orthorhombic BaCaMgSbAs (space group Cmc2₁, orthorhombic); ML-HSE06; high-frequency dielectric constant ε∞: 8.4
BaMgB2O5 (space group P-1); ML-r2SCAN; high-frequency dielectric constant ε∞: 2.75
crystalline Cr3Hf on amorphous HfSiO4; ML-r2SCAN (remark: a learned potential made the glass); unrelaxed W_sep: 2.85 J/m^2
tetragonal CaBeZrTe₄ (space group I4̄, tetragonal); ML-r2SCAN; high-frequency dielectric constant ε∞ (r2SCAN): 7.59